Surrogate-model predictions

| Crystal | Functional | Remark | Interfacial work of separation [J/m²] |
|---|---|---|---|
| cubic Ir(100)/trigonal La2O3(0001) interface | ML-r²SCAN+rVV10 | this method failed a lab check: work of separation | 1.7 |
| TiN(001)/Si-ended La2SiO5(010) (X1 oxyorthosilicate type) | ML-r²SCAN+rVV10 | this method failed a lab check: a work of adhesion's change between two substrates | 1.09 |
| Im-3m V(100) on Fd-3m MgCu2(111) | ML-r²SCAN+rVV10 | - | 3.44 |
| bcc Ta(110)/monoclinic Te2O5(10-1) interface | ML-r²SCAN+rVV10 | this method failed a lab check: work of separation | 5.32 |
| P4/mbm V3B2(110) on Pm-3m ScAl3(100) | ML-r²SCAN+rVV10 | - | 4.15 |
| hexagonal WS2(0001)/rhombohedral RbNdS2(0001) interface | ML-r²SCAN+rVV10 | - | 0.21 |
| SnSe(010) [Cmcm]/orthorhombic PdP2O6(010) interface | ML-r²SCAN+rVV10 | - | 0.52 |
| Pm-3m FeNi3(111) on P42/nmc HfO2(001) | ML-r²SCAN+rVV10 | this method failed a lab check: work of separation | 1.55 |
| Pt(001)/NbN(001) (rock salt type) | ML-r²SCAN+rVV10 | this method has passed no lab check, and failed one on pairs that react | 3.69 |
| cubic GeTe(100)/cubic LaP(100) interface | ML-r²SCAN+rVV10 | - | 1.25 |
| B2 HoRh(110)/fcc Pt(100) interface | ML-r²SCAN+rVV10 | - | 4.6 |
| cubic CoSi2(111)/hexagonal Cr2AlC(0001) interface | ML-r²SCAN+rVV10 | - | 4.51 |